Learned estimates of DFT results for known or invented materials (not calculations).

| formula | theory | remark | work of separation with slabs frozen at the interface geometry [J m⁻²] |
|---|---|---|---|
| largely disordered Ir3Sr on amorphous ZrO2 | ML-r2SCAN | a learned potential made the glass | 3.28 |